{"formula": "a-Sr2Ta2O7 on Si", "xc": "ML-r²SCAN with hybrid band edges", "remark": "a learned potential made the glass; this method failed a lab check", "electron barrier [eV]": 1.28}
{"formula": "a-Y0.7Si0.3O1.65 on 4H-SiC", "xc": "ML-r²SCAN with hybrid band edges", "remark": "a learned potential made the glass; this method failed a lab check", "electron barrier [eV]": 1.03}
{"formula": "amorphous Al0.6Pb0.4O1.7 on GaN", "xc": "ML-r²SCAN with hybrid band edges", "remark": "a learned potential made the glass; this method failed a lab check", "electron barrier [eV]": 0.99}
{"formula": "a-La0.6Sc0.4O0.91N0.39 on 4H-SiC", "xc": "ML-r²SCAN with hybrid band edges", "remark": "a learned potential made the glass; this method failed a lab check", "electron barrier [eV]": -0.13}
{"formula": "a-Si0.9Zn0.1O1.9 on GaN", "xc": "ML-r²SCAN with hybrid band edges", "remark": "a learned potential made the glass; this method failed a lab check", "electron barrier [eV]": 3.44}
{"formula": "a-Y0.9Ca0.1O1.45 on 4H-SiC", "xc": "ML-r²SCAN with hybrid band edges", "remark": "a learned potential made the glass; this method failed a lab check", "electron barrier [eV]": -0.21}
{"formula": "a-In0.9Si0.1O1.55 on Ge", "xc": "ML-r²SCAN with hybrid band edges", "remark": "a learned potential made the glass; this method failed a lab check", "electron barrier [eV]": -0.49}
{"formula": "amorphous Zr0.7Ge0.3O2 on GaN", "xc": "ML-r²SCAN with hybrid band edges", "remark": "a learned potential made the glass; this method failed a lab check", "electron barrier [eV]": 1.57}
{"formula": "a-Ti0.8Hf0.2O2 on GaN", "xc": "ML-r²SCAN with hybrid band edges", "remark": "a learned potential made the glass; this method failed a lab check", "electron barrier [eV]": 0.73}
{"formula": "a-Sm2O3 on InGaAs2", "xc": "ML-r²SCAN with hybrid band edges", "remark": "a learned potential made the glass; this method failed a lab check; 4f levels left out", "electron barrier [eV]": 2.33}
{"formula": "a-Pr0.9Ti0.1O1.55 on InSb", "xc": "ML-r²SCAN with hybrid band edges", "remark": "a learned potential made the glass; this method failed a lab check; 4f levels left out", "electron barrier [eV]": 3.12}
{"formula": "amorphous InTaO4 on 4H-SiC", "xc": "ML-r²SCAN with hybrid band edges", "remark": "a learned potential made the glass; this method failed a lab check", "electron barrier [eV]": -0.61}
{"formula": "a-Be0.7Ge0.3O1.3 on GaN", "xc": "ML-r²SCAN with hybrid band edges", "remark": "a learned potential made the glass; this method failed a lab check", "electron barrier [eV]": 2.01}
{"formula": "amorphous Zr0.9Y0.1O1.95 on Si3Ge", "xc": "ML-r²SCAN with hybrid band edges", "remark": "a learned potential made the glass; this method failed a lab check", "electron barrier [eV]": 1.41}
{"formula": "a-HfO1.22N0.52 on Ge", "xc": "ML-r²SCAN with hybrid band edges", "remark": "a learned potential made the glass; this method failed a lab check", "electron barrier [eV]": 1.96}
{"formula": "amorphous Hf0.8Y0.2O1.63N0.18 on InAs", "xc": "ML-r²SCAN with hybrid band edges", "remark": "a learned potential made the glass; this method failed a lab check", "electron barrier [eV]": 3.16}